Estimates for ideal, clean interfaces

[ML-r2SCAN+rVV10] P-3m1 Ti2O(10-10) on Im-3m W(110): interfacial work of separation = 5.32 J m⁻²
[ML-r2SCAN+rVV10] I4/mmm TiGa3(112) on P6/mmm BaAg5(11-21): interfacial work of separation = 1.82 J m⁻²
[ML-r2SCAN+rVV10] TbMg(111) [Pm-3m]/YNiBi(110) [F-43m] interface (remark: this method failed a lab check: work of separation): interfacial work of separation = 2.07 J m⁻²
[ML-r2SCAN+rVV10] AlGaN2(010) [Pmc21] [wurtzite (10-10)]/Ba2TiO4(010) [P21/c] interface: interfacial work of separation = 1.12 J m⁻²
[ML-r2SCAN+rVV10] TiSe(10-10) [P63/mmc]/TaIr3(100) [Pm-3m] interface: interfacial work of separation = 3.23 J m⁻²
[ML-r2SCAN+rVV10] RuAl(110) on InTaO4(010) (wolframite structure) (remark: this method failed a lab check: a work of adhesion's change between two substrates): interfacial work of separation = 1.96 J m⁻²
[ML-r2SCAN+rVV10] GeAsSe(001) [Pnna]/BaSiF6(10-10) [R-3m] interface: interfacial work of separation = 0.18 J m⁻²
[ML-r2SCAN+rVV10] Pm-3m MgAg(100) on I4/mmm Gd2BiO2(001): interfacial work of separation = 1.86 J m⁻²